Estimates, from a fitted model

Columns: ML-estimated ε_0; ML-estimated Young modulus [GPa]; ML-estimated incompressibility [gigapascals]; ML-estimated fusion temperature [K]
AgNdNb2O7: 33 132 130 1559
Gd1 O3 Yb1 (No. 164): 21 185 150 2552
PbSn₀.₆Ti₀.₄O₃: 690 133 110 1498
H2 Mn12 O25: 19 179 140 1468
Ni1 O4 Zn3: 14 182 170 1869
Cs1 O4 P1 Sr1 (No. 62): 10 65 53 1556
Ba3NiO4: 20 93 77 1823
Eu1 Nb1 O6 Ti1: 34 193 160 1968
Sr4NdB3O10: 11 97 90 1814
Ag1 Al1 Ba3 Se5: 12 54 42 1519
Cu4 Nd7 O13 P1: 18 134 120 1868
Ce1 O6 Pt1 Sr2: 18 142 140 2077
Nb1 O6 Sm1 Zr1: 28 182 150 2207
Ca4 Nd4 O15 Pt1 Zn3: 19 146 140 1870
Ba3BiP3O12: 13 81 63 1469
Ge1 K1 Mg1 O8 Tl3: 12 87 80 1290
Fe2 O7 P1 V1: 12 126 110 1449
Br1 O7 Pb6 Sm1: 22 48.7 34 1211
Sr₅Sb₂.₁₇Nb₁.₈₃O₁₅: 23 182 130 2022
SrKBiS3: 24 49.1 32 1180
EuCO3: 8.0 87 70 1292
Ca2 Ge4 O13 Pb3: 20 89 76 1293
Sr₂Yb₀.₁TaIn₀.₉W₀.₀₂O₆.₀₆: 25 190 160 2413
S9 Sc2 Se2 Si1: 9 34.1 26 919